Surrogate-model predictions

P63/mcm Zr5Si3(10-11) on R-3m KErS2(10-14) was studied in surrogate r2SCAN+rVV10 (remark: this method failed a lab check: work of separation), where its work of separation W_sep equals 1.34 J/m².
Within surrogate r2SCAN+rVV10, Fm-3m Pt(100) on Pnnm InS(100) (remark: this method failed a lab check: work of separation) is found to have a work of separation W_sep of 1.82 J/m².
Within surrogate r2SCAN+rVV10, face-centered cubic Pt(100) grown on orthorhombic CaCl2(100) (remark: this method failed a lab check: work of separation) is found to have a work of separation W_sep of 0.79 J/m².
orthorhombic MoP2(010) grown on orthorhombic GdAlO3(001) was studied in surrogate r2SCAN+rVV10 (remark: this method failed a lab check: work of separation), where its work of separation W_sep equals 0.66 J/m².